Surrogate-model predictions

4H-SiC (space group P63mc), complex of O at a C site and interstitial Co
functional: surrogate HSE06
remark: shallow levels aren't counted
location of ε(0/-1) above the valence band edge: 3.1 eV

α-Al2O3, Sn on the Al sublattice next to Li on the Al sublattice
functional: surrogate HSE06
neutral-state association energy: 5.56 eV

m-ZrO2, B_Zr-Li_Zr complex
functional: ML-estimated HSE06
remark: shallow levels aren't counted
transition level for +2/+1 relative to the VBM: 0.64 eV

HfO2 (space group Pca21), Ca_Hf-Sn_Hf pair
functional: ML-predicted HSE06
binding energy of the complex formed via Ca_Hf(-2) + Sn_Hf(-2) → Ca_Hf–Sn_Hf(-4): -0.39 eV

wurtzite GaN, extra F atom between lattice sites in the first coordination shell of C occupying one N site
functional: surrogate HSE06
Fermi-level-dependent binding energy at the conduction band's bottom: -0.46 eV

InGaZnO4 (space group P2/m, #10), complex formed by a substitutional aluminum impurity at the gallium site and vanadium at an interstitial site, an ordered alloy
functional: ML-predicted HSE06 hybrid DFT
binding energy of the complex (Fermi energy at mid-gap, isolated defects minus complex): 0.12 eV

diamond cubic Si, complex of a Cl interstitial defect and a vanadium interstitial defect
functional: surrogate HSE06 hybrid DFT
complex binding energy (Clᵢ• + vanadiumᵢ× → (Clᵢ-vanadiumᵢ)•, positive if bound): 1.07 eV

wurtzite AlN (space group P63mc), Be_Al-Si_N pair
functional: ML-estimated HSE06
binding energy (positive if they attract) (Be_Al(0) + Si_N(+5) + h⁺ → Be_Al–Si_N(+6)): 4.08 eV

hexagonal La2O3 (space group P-3m1), Br on O's site next to Cd on La's site
functional: surrogate HSE06
binding energy evaluated at the conduction band's bottom: 0.49 eV

zinc-blende GaAs, Li_Ga substitutional defect directly beside Cl at a site normally held by As
functional: surrogate HSE06
charge-conserving binding energy for Cl_As(+2) + Li_Ga(-2) → Cl_As–Li_Ga(0): 2.01 eV

α-quartz SiO2, P_O bound to a nearest-neighbour O vacancy in the +1 charge state
functional: ML-predicted r2SCAN
migration barrier: 3.94 eV

zinc-blende ZnTe, one Be atom in an interstitial position in the first coordination shell of N substituting for Te
functional: estimated HSE06
neutral complex dissociation energy: 2.21 eV

C (space group Fd-3m), interstitial beryllium paired with interstitial beryllium
functional: ML-estimated HSE06
binding energy (positive if they attract) (Be_i(0) + Be_i(+1) → Be_i–Be_i(+1)): 1.32 eV

zinc-blende SiGe, complex of interstitial Na and a vacant Si site at nearest-neighbour separation, an ordered alloy
functional: surrogate HSE06
remark: shallow levels aren't counted
location of ε(+1/0) above the valence band edge: 0.05 eV

wurtzite ZnO, complex of Ag in place of one Zn atom and substitutional Sr on the Zn sublattice
functional: ML-estimated HSE06
binding energy for Ag_Zn(0) + Sr_Zn(0) → Ag_Zn–Sr_Zn(0): 0.1 eV

SnO (space group P4/nmm), antimony migration by the interstitial mechanism, tetragonal, charge +5
functional: surrogate HSE06
energy barrier for diffusion (excluding formation): 1.47 eV

β-Ga2O3, Fe on Ga's site next to Fe on Ga's site
functional: ML-HSE06
Fermi-level-dependent binding energy at the host's own trapped hole's level: -0.28 eV

HfZrO4 (space group Pc), nearest-neighbour configuration of La on the Zr sublattice and C on the Hf sublattice, an ordered alloy
functional: ML-HSE06
binding energy with pair and constituents neutral: 1.39 eV

InP (space group F-43m), interstitially diffusing Te with charge +2, zinc-blende
functional: ML-HSE06
migration energy: 1.26 eV

fluorite-type NiSi2, Se_Ni–V_Ni complex
functional: ML-predicted r2SCAN
migration barrier: 3.16 eV

zinc-blende GaSb, single Si atom replacing Sb paired with the Ni_i defect at nearest-neighbour distance
functional: ML-HSE06
remark: shallow levels aren't counted
energy of the 0/-1 transition above the valence band top: 0.03 eV

rutile TiO2, substitutional Sr on the Ti site in the first coordination shell of an interstitial Cr atom
functional: ML-estimated HSE06
remark: shallow levels aren't counted
ε(-1/-2) above the valence band maximum: 3.17 eV

2H-MoS2 (space group P63/mmc), Ag on Mo's site next to interstitial N
functional: ML-estimated HSE06
binding energy in the neutral charge state: 1.27 eV

zinc-blende ZnSe, Pt interstitial carrying total charge 0
functional: ML-estimated r2SCAN
migration enthalpy: 0.67 eV

rutile GeO2, N on the O sublattice immediately neighbouring an extra Ni atom between lattice sites
functional: estimated HSE06
remark: shallow levels aren't counted
transition level above valence band (+1/0): 2.47 eV